# A fitted model's guesses for materials that may not exist

At the ML-r2SCAN+rVV10 level, B$_{0.45}$Hf$_{0.28}$Ga$_{0.14}$In$_{0.13}$O$_{1.64}$ glass (remark: a learned potential made the glass) shows a Young's modulus of 92 GPa.
According to ML-r2SCAN+rVV10, Ti$_{0.73}$Si$_{0.17}$W$_{0.1}$O$_{2.1}$ glass (remark: a learned potential made the glass) has a Young's modulus of 91 GPa.
According to ML-r2SCAN+rVV10, Te$_{0.42}$Hf$_{0.33}$Si$_{0.25}$O$_2$ glass (remark: a learned potential made the glass) has a Young's modulus of 66 GPa.
At the ML-r²SCAN level, Ti$_{0.61}$Ta$_{0.22}$W$_{0.17}$ glass (remark: a learned potential made the glass; the modulus is about 15% above a fully relaxed glass's) shows a Young's modulus of 105 GPa.
According to ML-r2SCAN+rVV10, silicon aluminum oxynitride glass (Al/(Si+Al) = 0.37, N/(N+O) = 0.31) (remark: a learned potential made the glass) has a Young's modulus of 143 GPa.
At the ML-r²SCAN level, Co$_{0.5}$Bi$_{0.04}$Ta$_{0.04}$B$_{0.42}$ glass (remark: a learned potential made the glass; the modulus is about 15% above a fully relaxed glass's) shows a Young's modulus of 197 GPa.
According to ML-r2SCAN+rVV10, amorphous Sb49Te43Se8 (remark: a learned potential made the glass) has a Young's modulus of 22 GPa.
At the ML-r2SCAN+rVV10 level, Ba$_{0.67}$P$_{0.33}$O$_{1.5}$ glass (remark: a learned potential made the glass) shows a Young's modulus of 40 GPa.
According to ML-r2SCAN+rVV10, amorphous Sn39W34In21Hf6 oxide (remark: a learned potential made the glass) has a Young's modulus of 83 GPa.
At the ML-r2SCAN+rVV10 level, Ta$_{0.71}$Ti$_{0.2}$Te$_{0.09}$O$_{2.35}$ glass (remark: a learned potential made the glass) shows a Young's modulus of 91 GPa.
According to ML-r2SCAN+rVV10, amorphous Al51Si32Ba17 oxide (remark: a learned potential made the glass) has a Young's modulus of 77 GPa.
At the ML-r2SCAN+rVV10 level, amorphous Al70Si30 oxynitride with 23% N (remark: a learned potential made the glass) shows a Young's modulus of 158 GPa.
At the ML-r2SCAN+rVV10 level, Al$_{0.7}$La$_{0.19}$Ti$_{0.11}$O$_{1.55}$ glass (remark: a learned potential made the glass) shows a Young's modulus of 122 GPa.
According to ML-r2SCAN+rVV10, amorphous Ge59As13Se28 (remark: a learned potential made the glass) has a Young's modulus of 48 GPa.
According to ML-r²SCAN, Fe$_{0.86}$W$_{0.11}$Co$_{0.03}$ glass (remark: a learned potential made the glass; the modulus is about 15% above a fully relaxed glass's) has a Young's modulus of 157 GPa.
According to ML-r2SCAN+rVV10, Al$_{0.48}$Ca$_{0.3}$Si$_{0.22}$O$_{1.46}$ glass (remark: a learned potential made the glass) has a Young's modulus of 91 GPa.
At the ML-r2SCAN+rVV10 level, silicon sodium oxynitride glass (Na/(Si+Na) = 0.33, N/(N+O) = 0.11) (remark: a learned potential made the glass) shows a Young's modulus of 63 GPa.
According to ML-r2SCAN+rVV10, Ga$_{0.07}$Te$_{0.93}$ glass (remark: a learned potential made the glass) has a Young's modulus of 20 GPa.
At the ML-r2SCAN+rVV10 level, Zn$_{0.75}$Ge$_{0.22}$Al$_{0.03}$O$_{1.24}$ glass (remark: a learned potential made the glass) shows a Young's modulus of 85 GPa.
According to ML-r2SCAN+rVV10, Al$_{0.59}$Ti$_{0.31}$Nb$_{0.1}$O$_{1.75}$ glass (remark: a learned potential made the glass) has a Young's modulus of 140 GPa.
At the ML-r2SCAN+rVV10 level, Zr$_{0.67}$Ti$_{0.19}$Al$_{0.14}$O$_{1.93}$ glass (remark: a learned potential made the glass) shows a Young's modulus of 139 GPa.
At the ML-r2SCAN+rVV10 level, Y$_{0.48}$Mg$_{0.39}$Si$_{0.13}$O$_{1.37}$ glass (remark: a learned potential made the glass) shows a Young's modulus of 113 GPa.
At the ML-r²SCAN level, Fe$_{0.83}$Cr$_{0.03}$Si$_{0.14}$ glass (remark: a learned potential made the glass; the modulus is about 15% above a fully relaxed glass's) shows a Young's modulus of 152 GPa.
According to ML-r2SCAN+rVV10, amorphous Sb14Ge10Se66Te10 (remark: a learned potential made the glass) has a Young's modulus of 16 GPa.